Surrogate-model predictions

Crystal, Method, Remark, Result
Fm-3m LuS(100) on P63/mmc Li3As(0001), surrogate r2SCAN+rVV10, this method failed a lab check: work of separation, work of separation (WoS) 0.76 J/m^2
Pnma Ir2Si(001) on Fd-3m ZrMo2(110), surrogate r2SCAN+rVV10, -, work of separation (WoS) 5.26 J/m^2
rhombohedral aluminum fluoride (01-12) with a cubic Mo₃Ga (110) overlayer, surrogate r2SCAN+rVV10, this method failed a lab check: work of separation, work of separation (WoS) 0.77 J/m^2
P63/mcm Zr5Al3C(0001) on P-3m1 PdTe2(0001), surrogate r2SCAN+rVV10, -, work of separation (WoS) 2.54 J/m^2
tetragonal molybdenum dioxide (100) with a rhombohedral PdCoO₂ (01-15) overlayer, surrogate r2SCAN+rVV10, -, work of separation (WoS) 1.5 J/m^2
scandium (0001) coating on Sr-terminated strontium hafnate (101), surrogate r2SCAN+rVV10, this method failed a lab check: a work of adhesion's change between two substrates, interfacial cleavage energy 1.53 J/m^2
cubic NbIr₃ (100) with a cubic LuIr₂ (100) overlayer, surrogate r2SCAN+rVV10, -, work of separation (WoS) 5.35 J/m^2
trigonal discandium carbide (0001) with a tetragonal Ti₅Se₄ (110) overlayer, surrogate r2SCAN+rVV10, -, work of separation (WoS) 1.8 J/m^2
tetragonal copper gallium telluride (110) with a cubic Ti₃InN (110) overlayer, surrogate r2SCAN+rVV10, this method failed a lab check: work of separation, work of separation (WoS) 2.67 J/m^2
rhombohedral MgB₉N (0001) with a cubic rubidium sulfide (111) overlayer, surrogate r2SCAN+rVV10, -, work of separation (WoS) 0.91 J/m^2
tetragonal Mn₂Au (001) with a hexagonal molybdenum monocarbide (10-10) overlayer, surrogate r2SCAN+rVV10, -, work of separation (WoS) 4.02 J/m^2
orthorhombic scandium digermanide (010) with a hexagonal Sc₅Ge₃ (10-10) overlayer, surrogate r2SCAN+rVV10, -, work of separation (WoS) 2.97 J/m^2
Ce(001) on Sn-ended Zr2SnC(0001) (211 MAX structure), surrogate r2SCAN+rVV10, "this method has passed no lab check, and failed one on pairs that react", interfacial cleavage energy 2.92 J/m^2
trigonal AgScSe₂ (0001) with a tetragonal indium (101) overlayer, surrogate r2SCAN+rVV10, this method failed a lab check: work of separation, work of separation (WoS) 1.24 J/m^2
C2/m BiSe2(10-1) on I4/mmm Ba2PbO4(110), surrogate r2SCAN+rVV10, -, work of separation (WoS) 0.82 J/m^2
cubic LaZn (110) with a cubic LiZn (111) overlayer, surrogate r2SCAN+rVV10, -, work of separation (WoS) 1.43 J/m^2
hexagonal tungsten mononitride (0001) with a tetragonal hafnium dihydride (112) overlayer, surrogate r2SCAN+rVV10, -, work of separation (WoS) 4.32 J/m^2
P63/mmc Os(10-10) on Fm-3m TiN(100), surrogate r2SCAN+rVV10, -, work of separation (WoS) 3.13 J/m^2
trigonal bismuth phosphate (10-10) with an orthorhombic calcium sulfate (100) overlayer, surrogate r2SCAN+rVV10, -, work of separation (WoS) 0.97 J/m^2
rhombohedral PtCoO₂ (0001) with a monoclinic hafnium tritelluride (001) overlayer, surrogate r2SCAN+rVV10, -, work of separation (WoS) 2.91 J/m^2
titanium disilicide (001) (Cmcm) with a trigonal palladium ditelluride (0001) overlayer, surrogate r2SCAN+rVV10, -, work of separation (WoS) 1.16 J/m^2
cubic sodium bromide (110) with a tetragonal copper gallium sulfide (101) overlayer, surrogate r2SCAN+rVV10, -, work of separation (WoS) 0.47 J/m^2
P6/mmm TiB2(10-11) on Cmcm Zr3AlN(001), surrogate r2SCAN+rVV10, -, work of separation (WoS) 3.25 J/m^2
silicon carbide (100) (F-43m) with a cubic HoTl (100) overlayer, surrogate r2SCAN+rVV10, this method failed a lab check: work of separation, work of separation (WoS) 4.37 J/m^2